About these data: all values are estimated by a machine-learned model of the named method and are neither calculated nor measured. Some random noise has been added.

For the segregation energy (final minus initial energy as the dopant leaves the semiconductor interior for the best interface site) for B on a host lattice site at the buried interface of amorphous Sn0.6Zn0.4O1.6-covered Si(001) (remark: an idealized interface; a learned potential made the glass), the ML-estimated r2SCAN value is about -0.4 eV.
The ML-estimated r2SCAN+rVV10 data give the film-substrate work of separation (including relaxation, with the impurity remaining on the surface where it is more stable) for the Ag(111)/molybdenum disilicide-type WSi2(001) interface with H at a coverage of 1/3 ML (remark: this method has passed no lab check, and failed one on pairs that react) as 2.2 J/m2.
The short answer is that the ML-estimated HSE06 neutral complex binding energy for a single N atom replacing O and Bi occupying one O site in adjacent positions in the rutile SnO2 lattice is 1.7 eV.
Modelling Fe on the Cd sublattice in the first coordination shell of the V_Cd defect in zinc-blende CdTe with ML-estimated HSE06, one finds that the binding energy (energy released when two neutral defects form a neutral pair) is about 1.07 eV.
In this work, the interfacial segregation energy for an extra Co atom between lattice sites at the ZrOs (relaxed from COD 1523503)/Si(001) interface (remark: an idealized interface) at the ML-estimated r2SCAN level is about -1.7 eV.
ML-estimated HSE06 puts the pair stabilization energy (energy saved by combining two neutral defects into a neutral complex) for the nearest-neighbour configuration of Sr occupying one Si site and one Sn atom in place of a host Ge atom in SiGe (F-43m) at 0.0 eV.
We consider an interstitial S atom bound to the Mg2V cluster in silicon, for which the ML-estimated HSE06 interstitial trapping energy (energy before capture minus energy after, neutral charge states throughout) is 4.71 eV.
ML-estimated r2SCAN predicts the interfacial work of separation (both surfaces relaxed, impurity retained by the one that binds it more strongly) for the Pt(111)/GeO2(110) (rutile structure) interface with S at an areal density of 2.8 nm^-2 (remark: not checked against measurements) to be 0.2 J/m².
